Rough figures, taken from calculations and perturbed at random.

If you need the free energy of segregation to grain boundaries for the Na impurity in Au at T = 400 K, approximate r²SCAN gives -0.19 eV.
Applied to the Fe impurity in W at T = 600 K, approximate r²SCAN gives the free energy of segregation to grain boundaries as about -0.80 eV.
Q: What is the approximate r²SCAN free energy of segregation to grain boundaries for the P impurity in W at T = 900 K? A: about -2.21 eV.
The free energy of segregation to grain boundaries obtained with approximate r²SCAN for the Ge impurity in Ta at T = 650 K is about -1.06 eV.
Approximate r²SCAN predicts the free energy of segregation to grain boundaries for the Ni impurity in Ag at T = 800 K to be -0.11 eV.
